At the ML-r2SCANh level, the lithium cobalt iron sulfide Li4CoFeS4 in P3m1, No. 156 (remark: without LO-TO splitting) shows a highest Γ-point phonon frequency of 444 cm⁻¹.
At the ML-DFT (r2SCAN) level, CaNb6Sb3Te9S3 in P6_3/mcm, No. 193 shows a formation energy of -0.76 eV per atom.
According to ML-r2SCAN+rVV10, the (10-10) face of GdTl9Br7Cl5 in P6_3, No. 173 has an ionization potential of 5.98 eV.
At the ML-DFT (r2SCAN) level, the Dy–Mg antisite pair in dysprosium magnesium antimonide Dy6Mg23Sb in Fm-3m, No. 225 (charge: 0) shows an antisite pair formation energy (nearby sites) of 1.37 eV.
According to ML-r2SCAN+rVV10, the ZrC(100)–WSSe monolayer (S side down) interface has an energy per unit area to separate the interface into unrelaxed slabs of 0.54 J/m^2.
According to ML-r2SCAN+rVV10, amorphous Ba65W35 oxide (remark: a learned potential made the glass) has an elastic modulus (E) of 35.8 GPa.
At the ML model of the study of a defect (r2SCAN, against HSE06's band edges) level, interstitial Ru in K2SrCr2O8 in R-3m (remark: further charges may be stable) shows an energy of formation of the defect with the Fermi energy at the gap centre, in the growth limit that favours it of 2.29 eV.
At the ML-DFT (r2SCAN) level, the (103) face of zinc indium sulfide (ZnIn2S4) in I-4, No. 82 shows a surface energy per unit area of 0.62 J/m^2.